Estimates for ideal, clean interfaces

crystal, method, remark, work of separation [J/m²]
P63/mmc PtSn(10-11) on Pm-3m HfRu(111), estimated r2SCAN+rVV10, -, 3.8
Pbcn W2C(101) on P63/mmc Zr(10-11), estimated r2SCAN+rVV10, -, 4.9
cubic Mo3Ga(111)/body-centered cubic V(110), estimated r2SCAN+rVV10, -, 4.9
TiO2(100) [P42/mnm]/anti-K2NiF4-type Ca4Bi2O(001), estimated r2SCAN+rVV10, -, 1
tetragonal Hf2Ge(101)/tetragonal Ba3In2O6(001), estimated r2SCAN+rVV10, this method failed a lab check: work of separation, 2
cubic Laves phase LuIr2(111)/hexagonal BeO(0001)A, estimated r2SCAN+rVV10, this method failed a lab check: work of separation, 3.1
interface between Re(0001) and C-terminated Ti3AlC(001), estimated r2SCAN+rVV10, "this method has passed no lab check, and failed one on pairs that react", 4.5
cubic LuPd(110)/cubic Lu2Ti2O7(110), estimated r2SCAN+rVV10, this method failed a lab check: work of separation, 1.9
interface between Ca(111) and MgB2(10−11), estimated r2SCAN+rVV10, "this method has passed no lab check, and failed one on pairs that react", 1.8
tetragonal Ti2N(111)/B1 ErAs(100), estimated r2SCAN+rVV10, -, 2.4
interface between Ag(111) and YF3(010), estimated r2SCAN+rVV10, this method failed a lab check: a work of adhesion's change between two substrates, 0.4
Pm-3m Ca3PN(110) on F-43m SiGe(110), estimated r2SCAN+rVV10, -, 1.3
hexagonal Cd(10-10)/cubic ScAs(100), estimated r2SCAN+rVV10, -, 0.9
Cu3Au-type VIr3(100)/TiO2(110) [P42/mnm], estimated r2SCAN+rVV10, this method failed a lab check: work of separation, 2.2
cubic LaPb3(111)/NaCl-type PaN(100), estimated r2SCAN+rVV10, -, 1.6
TiSi2(010) [Cmcm]/cubic La(100), estimated r2SCAN+rVV10, -, 2.8